Surrogate-model predictions

Co(110) [Fm-3m] with a TaRu(110) [P4/mmm] overlayer / ML-estimated r²SCAN+rVV10 / W_sep 4.82 J/m2